Estimates, from a fitted model

# ML-estimated melting point T_m [kelvin]; ML-estimated linear thermal expansion coefficient [ppm/°C]; ML-estimated shear modulus [GPa]
Na3LaBr6 822, 33, 8
Ag$_{3}$In$_{9}$Pt$_{2}$Se$_{17}$ 1157, 10, 17
Rb2Ge(BiS3)2 980, 22, 13
Br$_{4}$ClCo$_{2}$H 534, 26, 8
RuS$_{1.7664}$Co$_{0.1536}$ 1469, 9, 72
Ag$_{1.8}$Cu$_{0.2}$CdCl$_{4}$ 627, 23, 7.5
Tb0.5Pr0.5 1298, 12, 18
cubic AlNi$_{2}$Sn (Fm$\bar{3}$m) 1524, 15, 48
Cs$_{0.94}$Rb$_{0.06}$Tl$_{0.84}$Cl$_{3}$ 675, 31, 7.2
Li3Mg 511, 40, 6.1
F$_{12}$GeSe$_{2}$ 328, 31, 8
SrZrF6 1144, 7.5, 22
indium dibromide 545, 29, 5.7
monoclinic C$_{2}$O$_{7}$Yb$_{2}$ (C2/m) 1619, 9, 52
AlBr$_{3}$Cl$_{9}$Gd$_{6}$N$_{3}$ 1220, 16, 21
CuLiS 1259, 19, 38
Se$_{3}$SrTlY 1501, 14, 23
In$_{2}$Rh$_{3}$Se$_{2}$ 1282, 12, 49
calcium chloride iodide 1030, 25, 9
Br$_{6}$K$_{3}$Pr 914, 35, 7.0
NiPTa 1901, 9, 100
GeKSe$_{5}$Ta 1033, 19, 12
CdEu$_{6}$Ni$_{2}$ 868, 23, 14
CdFe2S4 1192, 9, 19